Hf2Zr2H2NF (space group P-6m2) by ML-r²SCAN -> shear modulus 87 GPa
CuKO4V (space group Pnma), 300 K by ML-r²SCAN -> isotopically pure lattice thermal conductivity 1.96 W/(m K)
CoCuGe2La2 (space group Pmn21) by ML-r²SCAN -> energy of formation -0.59 eV per atom
Hf5MoSi4 (space group P4/m) by ML-r²SCAN -> shear modulus 111 GPa
BeC4N4Pt (space group P42/mcm), (1 0 2) surface plane, from the bulk band edges by ML-r²SCAN -> ionization potential 7.90 eV
HgO6V2 (space group P-31c) by ML-r2SCAN+rVV10 -> shear modulus 34.0 GPa
PaSc5C5 (space group Cm) by ML-HSE06 -> estimated band gap 0.31 eV
BNb5Si3 (space group Pnma), (0 1 0) surface plane by ML-r²SCAN -> surface energy 2.30 J/m²